Surrogate-model predictions

ML-predicted HSE06 gives a vacancy on the Si site beside Be substituting for Si in diamond cubic Si a complex binding energy, Be_Si(-2) + v_Si(+2) → Be_Si–v_Si(0) of 2.08 eV.
ML-predicted r2SCAN predicts that Cr(i) with charge +3 in BN (hexagonal) has a long-range migration barrier of 0.9 eV.
estimated HSE06 predicts that tellurium replacing a nitrogen atom paired with zirconium at an aluminum site in wurtzite AlN (P63mc) has a binding energy (positive if they attract) (Fermi level at the valence band's top) of -0.87 eV.
estimated HSE06 gives Al substituting for Sn paired with substitutional C on the Sn sublattice in litharge-type SnO (remark: shallow levels aren't counted) a transition level above valence band (+3/+1) of 0.01 eV.
ML-estimated HSE06 predicts that the interstitial O atom carrying total charge 0 in C (diamond-cubic) has a migration enthalpy of 3.38 eV.
surrogate HSE06 gives Ca on In's site next to Cd on In's site in bixbyite In2O3 (remark: shallow levels aren't counted) a transition level above valence band (+1/0) of 0.56 eV.
ML-HSE06 predicts that a complex of one O atom in place of a host Ge atom and a single Cr atom replacing Ge at nearest-neighbour separation in diamond-cubic Ge has a binding energy of the pair in charge state +1 of 0.92 eV.
ML-r2SCAN predicts that the Mn interstitial carrying total charge +3 in GeO2 (P42/mnm) (rutile) has an energy barrier for diffusion (excluding formation) of 0.87 eV.
ML-estimated HSE06 gives sulfur substituting for selenium beside lithium substituting for tungsten in 2H-WSe2 (remark: shallow levels aren't counted) a -3/-4 charge-state transition energy above the VBM of 1.41 eV.
ML-estimated HSE06 predicts that the nearest-neighbour pair of a single Fe interstitial and Cd occupying one In site in zinc-blende InP has a binding energy (Fermi level at the conduction band's bottom) of 0.15 eV.
surrogate HSE06 gives Ba substituting for Zr immediately neighbouring a single K atom replacing Zr in monoclinic ZrO2 (P21/c) a neutral binding energy of 1.75 eV.
estimated HSE06 predicts that a nearest-neighbor pair of a vacancy on the N site and a Sn atom occupying a Si site in β-Si3N4 has a reaction energy gain for Sn_Si(0) + v_N(0) → Sn_Si–v_N(0) of 1.97 eV.
ML-estimated r2SCAN gives Ta_Ag + V_Ag complex in Ag (fcc) a migration barrier of 0.64 eV.
ML-estimated r2SCAN predicts that substitutional Ge on the Ti sublattice diffusing with a Ti vacancy in TiC (Fm-3m) (rock-salt) has a diffusion barrier of 4.87 eV.
ML-HSE06 predicts that the 1NN complex of a vacancy on the Mo sublattice with substitutional Al on the Mo site in 2H-MoS2 (P63/mmc) has a pair binding energy (Al_Mo(-2) + v_Mo(-1) → Al_Mo–v_Mo(-3)) of 0.59 eV.
ML-HSE06 predicts that F occupying one O site as a nearest neighbour of the Cl-on-O substitution in wurtzite BeO has an association energy for Cl_O(-1) + F_O(-1) → Cl_O–F_O(-2) of 2.07 eV.
ML-predicted HSE06 predicts that the nearest-neighbour configuration of substitutional Hf on the In site and one Ca atom in place of a host In atom in crystalline InGaZnO4, with Ga and Zn ordered in rows has a pair binding energy for a Fermi level at mid-gap of 0.49 eV.
surrogate HSE06 gives the nearest-neighbour pair of a single Zn atom replacing Ga and the N_Sb substitutional defect in zinc-blende GaSb (F-43m) a neutral complex dissociation energy of 0.26 eV.
ML-predicted HSE06 predicts that the 1NN complex of Ca occupying one Si site with C occupying one Si site in alpha-quartz SiO2 (P3221) has a complex binding energy for total charge -2 of 1.13 eV.
estimated HSE06 gives a complex of a Li interstitial and an extra, interstitial Na atom in B4 ZnO a binding energy evaluated at the conduction band's bottom of -0.35 eV.
ML-HSE06 gives one Y atom in place of a host Ga atom with the F_O substitutional defect as its nearest neighbour in β-Ga2O3 a binding energy evaluated at mid-gap of 0.16 eV.
ML-estimated HSE06 gives the nearest-neighbour configuration of Nb substituting for Hf and a single F interstitial in monoclinic HfO2 (remark: shallow levels aren't counted) a 0/-1 level, VBM-referenced of 3.97 eV.
estimated HSE06 predicts that a complex of interstitial N and the Mg-on-Si substitution at nearest-neighbour separation in zircon-type HfSiO4 (remark: shallow levels aren't counted) has a +3/+1 charge-state transition energy above the VBM of 0.77 eV.
ML-HSE06 predicts that a vacancy left by a missing Al atom immediately neighbouring Sn substituting for Al in B3 AlAs (remark: shallow levels aren't counted) has a transition level above valence band (0/-1) of 0.79 eV.
estimated HSE06 predicts that Mo on Ga's site next to Se on As's site in cubic GaAs (remark: shallow levels aren't counted) has a ε(+2/+1) − E_V of 0.34 eV.
ML-HSE06 gives the Al_Zn-Cr_i complex in zinc-blende ZnSe (F-43m) (remark: shallow levels aren't counted) an energy of the +3/+2 transition below the conduction band bottom of 2.34 eV.
surrogate HSE06 predicts that the nearest-neighbour configuration of Re occupying one Cu site and a single Cl atom replacing O in cuprite Cu2O has a binding energy (attraction positive) for Cl_O(-1) + Re_Cu(+1) → Cl_O–Re_Cu(0) of 1 eV.
surrogate HSE06 predicts that the nearest-neighbour configuration of the As-on-O substitution and the O monovacancy in alpha-Al2O3 (R-3c) has a binding energy (positive if they attract) (As_O(-1) + v_O(-2) → As_O–v_O(-3)) of 0.9 eV.
ML-HSE06 gives the Mn_Ga-Mn_i pair in wurtzite GaN (remark: shallow levels aren't counted) a ε(+2/+1) − E_V of 0.96 eV.
ML-predicted r2SCAN predicts that substitutional I on the O sublattice diffusing with a O vacancy [+1] in TiO2 (P42/mnm) (rutile) has a migration barrier of 2.66 eV.
estimated HSE06 predicts that a nearest-neighbor pair of Si in place of one W atom and a La_W substitution in 2H-WS2 (P63/mmc) has a neutral binding energy of 1.22 eV.
ML-predicted HSE06 gives a nearest-neighbor pair of a Fe_i interstitial and an extra, interstitial Co atom in CuAu-I ordered InGaAs2 (P-4m2) (an ordered alloy) (remark: shallow levels aren't counted) a +2/+1 thermodynamic level (from VBM) of 0.25 eV.